Estimates, from a fitted model

For each compound: ML-estimated energy gap [eV]; ML-estimated Young modulus [GPa]; ML-estimated compression modulus [GPa]; ML-estimated melting point [K]
WSe1.9Te0.1 (P6_3/mmc): 1.54, 90, 52, 1700
K8Zn17.3Cu0.7Sb28: 0.64, 49.6, 37.8, 810
S4 Sm1 V1: 1.51, 58, 57, 1400
Sr0.95Ba0.05TiO3: 3.25, 265, 169, 2200
As10 Ge2 Rb4 Zn9: 0.90, 56, 40.1, 1200
Zr0.97Hf0.03S1.51Se0.49: 1.54, 62, 37.9, 1600
Cs2WCl2.73O3.27: 3.93, 15.4, 13.4, 710
Dy4 O4 Te4 Ti1: 0.15, 73, 54, 1800